Estimates, from a fitted model

# ML-estimated isotropic shear modulus [GPa]; ML-estimated formation energy [eV atom⁻¹]; ML-estimated melting point [K]
AlSi$_{0.2}$B$_{0.8}$Mo (Cmcm): 140, -0.46, 2000
Ta$_{0.95}$Ti$_{0.05}$C$_{0.994}$: 220, -0.75, 3900
LiErSn (P$\bar{6}$2m): 44, -0.68, 1600
S$_5$P$_2$: 8, -0.24, 550
Na$_3$Fe$_2$F$_9$: 25, -2.78, 960
Ag0.7Cu0.3 (Fm-3m): 34, 0.04, 1200
K2Eu3Ga2I17: 5.4, -1.20, 670
Mn$_{0.98}$Mg$_{0.01}$Ca$_{0.01}$C$_{0.94}$Se$_{0.06}$O$_3$ (R$\bar{3}$c): 46, -1.83, 1300
Sr2MnZn2P2O2: 46, -1.63, 1500
NbVOs: 120, -0.29, 2300
arsenic nitride (AsN): 45, 0.16, 880
BaI2O8 (Fddd): 22, -0.90, 850
Zr$_2$GeC: 90, -0.96, 2400
MgIrSe$_3$: 34, -0.72, 1400
garnet-type Mg$_3$Al$_2$Ge$_3$O$_{12}$: 90, -2.75, 1900
NbNiGe: 80, -0.52, 1800